Output of a DFT surrogate for real and hypothetical materials

Within ML-r2SCAN+rVV10 with HSE06 band edges, Pm-3m TbMg(100) on P21/c HfO2(11-1) (remark: this method failed a lab check; 4f levels left out) is found to have an n-SBH of 0.95 eV. Within ML-r2SCAN+rVV10 with HSE06 band edges, NiSi(001) (Pnma) on a ZnGeO3(0001) (R-3) substrate (remark: this method failed a lab check) is found to have an n-SBH of 0.30 eV. Pt(100) (Fm-3m) on a NaCl(100) (Fm-3m) substrate was studied in ML-r2SCAN+rVV10 with HSE06 band edges (remark: this method failed a lab check), where its n-SBH equals 2.92 eV. V3B2(100) (P4/mbm) on an AcBr3(10-10) (P63/m) substrate was studied in ML-r2SCAN+rVV10 with HSE06 band edges (remark: this method failed a lab check), where its n-SBH equals 1.02 eV. YSe(100) (Fm-3m) on a BaZnF4(110) (Cmc21) substrate, fit 2 was studied in ML-r2SCAN+rVV10 with HSE06 band edges (remark: this method failed a lab check), where its n-SBH equals 0.83 eV. TiAl(110) (P4/mmm) on a Li2ZrF6(10-11) (P-31m) substrate, fit 4 was studied in ML-r2SCAN+rVV10 with HSE06 band edges (remark: this method failed a lab check), where its n-SBH equals 1.24 eV. CaAg(010) (Cmcm) on a LaAlO3(0001) (R-3c) substrate, fit 2 was studied in ML-r2SCAN+rVV10 with HSE06 band edges (remark: this method failed a lab check), where its n-SBH equals 0.51 eV. Within ML-r2SCAN+rVV10 with HSE06 band edges, Pm-3m VTc(110) on P63mc GaN(10-10) (remark: this method failed a lab check) is found to have an n-SBH of 1.02 eV. Within ML-r2SCAN+rVV10 with HSE06 band edges, R-3m PtCoO2(0001) on R-3m Ge4As2Te7(0001) (remark: this method failed a lab check) is found to have an n-SBH of 0.06 eV. Within ML-r2SCAN+rVV10 with HSE06 band edges, Co2Si(001) (Pnma) on a La2Si2O7(100) (P21/c) substrate (remark: this method failed a lab check) is found to have an n-SBH of 3.40 eV. Fm-3m Au(100) on Pnma CaTiO3(010), fit 4 was studied in ML-r2SCAN+rVV10 with HSE06 band edges (remark: this method failed a lab check), where its n-SBH equals 0.76 eV. Within ML-r2SCAN+rVV10 with HSE06 band edges, P6/mmm BaAg5(0001) on Pm-3m SrTiO3(100), fit 2 (remark: this method failed a lab check) is found to have an n-SBH of 0.10 eV. Within ML-r2SCAN+rVV10 with HSE06 band edges, P4/mmm Ba2Nb5O9(001) on P3121 GeO2(10-11) (remark: this method failed a lab check) is found to have an n-SBH of 0.70 eV. TaN(10-11) (P-62m) on a GdGaO3(100) (Pnma) substrate was studied in ML-r2SCAN+rVV10 with HSE06 band edges (remark: this method failed a lab check; 4f levels left out), where its n-SBH equals 1.68 eV. Within ML-r2SCAN+rVV10 with HSE06 band edges, CuAl2(101) (I4/mcm) on a BaBr2(100) (Pnma) substrate (remark: this method failed a lab check) is found to have an n-SBH of 1.92 eV. NbN(100) (Fm-3m) on a PrAlO3(10-14) (R-3c) substrate was studied in ML-r2SCAN+rVV10 with HSE06 band edges (remark: this method failed a lab check; 4f levels left out), where its n-SBH equals 1.07 eV. Within ML-r2SCAN+rVV10 with HSE06 band edges, VN(100) (Fm-3m) on a K2UO4(001) (I4/mmm) substrate (remark: this method failed a lab check) is found to have an n-SBH of 0.90 eV. CuAl2(101) (I4/mcm) on a Sr2Si(001) (Pnma) substrate was studied in ML-r2SCAN+rVV10 with HSE06 band edges (remark: this method failed a lab check), where its n-SBH equals 0.35 eV. Within ML-r2SCAN+rVV10 with HSE06 band edges, Al(111) (Fm-3m) on a FeSi(110) (P213) substrate, fit 3 (remark: this method failed a lab check) is found to have an n-SBH of 0.76 eV. Cu6Sn5(001) (C2/c) on a CaS(100) (Fm-3m) substrate was studied in ML-r2SCAN+rVV10 with HSE06 band edges (remark: this method failed a lab check), where its n-SBH equals 1.13 eV. Pd(110) (Fm-3m) on a BN(0001) (P63/mmc) substrate was studied in ML-r2SCAN+rVV10 with HSE06 band edges (remark: this method failed a lab check), where its n-SBH equals 2.70 eV. Fm-3m Pd(100) on Pbam Ca2SnO4(010) was studied in ML-r2SCAN+rVV10 with HSE06 band edges (remark: this method failed a lab check), where its n-SBH equals 1.70 eV. Within ML-r2SCAN+rVV10 with HSE06 band edges, YGa2(10-11) (P6/mmm) on a Lu2Sn2O7(110) (Fd-3m) substrate (remark: this method failed a lab check) is found to have an n-SBH of 0.93 eV. P63/mmc V2AlC(0001) on R-3m RbTbSe2(10-14) was studied in ML-r2SCAN+rVV10 with HSE06 band edges (remark: this method failed a lab check; 4f levels left out), where its n-SBH equals 0.28 eV. LiPb(01-12) (R-3m) on a Ba2PCl(10-14) (R-3m) substrate was studied in ML-r2SCAN+rVV10 with HSE06 band edges (remark: this method failed a lab check), where its n-SBH equals 0.49 eV. ScB2(11-20) (P6/mmm) on an Er2O2Se(01-11) (P-3m1) substrate was studied in ML-r2SCAN+rVV10 with HSE06 band edges (remark: this method failed a lab check; 4f levels left out), where its n-SBH equals 0.88 eV. Within ML-r2SCAN+rVV10 with HSE06 band edges, Cu(111) (Fm-3m) on a VO2(101) (I41/a) substrate (remark: this method failed a lab check) is found to have an n-SBH of 0.43 eV. Within ML-r2SCAN+rVV10 with HSE06 band edges, Cd(0001) (P63/mmc) on a ZnS(110) (F-43m) substrate (remark: this method failed a lab check) is found to have an n-SBH of 1.45 eV. Cu(111) (Fm-3m) on a BaAl2Te4(100) (P4/nbm) substrate was studied in ML-r2SCAN+rVV10 with HSE06 band edges (remark: this method failed a lab check), where its n-SBH equals 0.37 eV. Within ML-r2SCAN+rVV10 with HSE06 band edges, Sn(110) (I41/amd) on a CaZn2P2(10-11) (P-3m1) substrate (remark: this method failed a lab check) is found to have an n-SBH of 1.24 eV. Within ML-r2SCAN+rVV10 with HSE06 band edges, Y4C5(010) (Pbam) on a Ba3Nb2O8(01-12) (R-3m) substrate (remark: this method failed a lab check) is found to have an n-SBH of 1.27 eV. Co2MnGa(110) (Fm-3m) on a FeS2(100) (Pa-3) substrate was studied in ML-r2SCAN+rVV10 with HSE06 band edges (remark: this method failed a lab check), where its n-SBH equals 0.38 eV.